Machine-learning estimates, not calculations

Compound & Space group & System & Method & Remark & Result \\
\hline
germanium & - & N_i interstitial beside an extra, interstitial potassium atom & ML-estimated HSE06 & shallow levels aren't counted & location of ε(+2/+1) above the valence band edge 0.02 eV \\
α-quartz SiO2 & P3221 & Cd atom occupying a Si site next to Mg replacing a Si atom & ML-estimated HSE06 & - & binding energy (positive if they attract) (between neutral defects) 3.23 eV \\
cubic In2O3 & - & nearest-neighbor pair of a Fe interstitial and Be substituting for In & ML-HSE06 & - & binding energy of the neutral pair 2.72 eV \\
rutile SnO2 & P42/mnm & Li on Sn's site next to interstitial N & estimated HSE06 & - & binding energy (positive if they attract) (Li_Sn(-2) + N_i(+1) → Li_Sn–N_i(-1)) 3.58 eV \\